Machine-learning estimates for real and hypothetical materials (not simulated directly).

compound; space group; system; theory; remark; result
La₂BiO₂ (101) [I4/mmm]/SnTe (100) [Fm3̄m]; -; -; ML-r2SCAN+rVV10 with HSE06 band edges; this method failed a lab check; electron Schottky barrier 0.1 eV
Fe6GaSn; P4/mmm; -; ML-r²SCAN; -; shear modulus 56 GPa
Zr3Sn2Se8; C2/m; -; ML-r2SCAN+rVV10; -; electron effective mass m* 0.5 m₀
Ca₂CuO₂Cl₂ (calcium copper oxychloride); I4/mmm; -; ML-r2SCAN and HSE06; -; static dielectric constant ε_0 11
KTaO3/Ba0.5Sr0.5TiO3 on SrTiO3(001); -; -; an ML model of a dielectric-dependent hybrid+SOC; this method failed a lab check; valence band offset E_v(KTaO₃) − E_v(Ba₀.₅Sr₀.₅TiO₃) -0.5 eV
crystalline TaAlN₂ on top of a-HfO₂; -; -; ML-r²SCAN; "a learned potential made the glass; this method failed a lab check"; metal gate effective work function 3.9 eV
(11̄1)-oriented NbPO₄F₂ surface; P1; from the bulk band edges; ML-r²SCAN; -; ionization energy 9.7 eV
Y₂GaVO₇; P2₁; -; ML-HSE; -; electronic dielectric constant 3.9
TiSn2Se4; Pbam; at 300 K; ML-r2SCAN+rVV10; -; κ_lat without phonon-isotope scattering 1.1 W/mK
Zr₅Sn₃N; P6₃/mcm; -; ML-PBEsol+SOC; -; intrinsic resistivity at 300 K 78 μΩ·cm
amorphous As42Ge9Mg12Se37; -; -; an ML model of a learned potential; -; specific mass 4.2 g/cc
InCu(SO₄)(OH); P2₁/m; -; ML-HSE; -; electronic dielectric constant 3.2
K₂NaLaBr₆; Fm3̄m; -; ML-HSE; -; electronic dielectric constant 2.8
interface between Ca (111) and MgB₂ (101̄1); -; -; ML-r2SCAN+rVV10; this method failed a lab check; interfacial work of separation 1.8 J m⁻²
Pm-3m NiAl(111) on Fm-3m Rb2O(111), fit 2; -; -; ML-r2SCAN+rVV10 with HSE06 band edges; this method failed a lab check; electron Schottky barrier 1.6 eV
Zr₇Fe₂₈Ni₄Sb₈As₃; F222; -; ML-r²SCAN; -; shear modulus 56 GPa
(001)-oriented KSb₃Te₅ surface; P4̄2m; -; ML-r2SCAN+rVV10; -; E_surf 0.2 J m⁻²
TeO₂ (tellurium dioxide); Pnma; (001) face; ML-r2SCAN+rVV10; -; ionization energy 6.8 eV
Sr3MnN3; Cmcm; -; ML-r²SCAN; -; hole effective mass 1.9 m₀
ZnSrAs₂O₇; P2₁/c; neutral point defect V_O, oxygen chemical potential at its upper limit; ML-r2SCAN+U; -; formation energy 2.1 eV
Ca₂Ge (100) [Pnma] grown on WS₂ (0001) [P6₃/mmc]; -; -; ML-r2SCAN+rVV10 with HSE06 band edges; -; valence band offset E_v(Ca₂Ge) − E_v(WS₂) 1.2 eV
Ru in Al at 800 K; -; -; ML-r²SCAN; -; free energy of solute segregation to grain boundaries -0.5 eV
CaZn₁₂Pd₁₄; I4̄; -; ML-PBEsol+SOC; -; intrinsic resistivity at 300 K 9 μΩ·cm
LiAlSiTe4; Pm; interstitial H; ML-DD-RSH-CAM; further charges may be stable; (0/-) thermodynamic transition level above the valence band edge 1.1 eV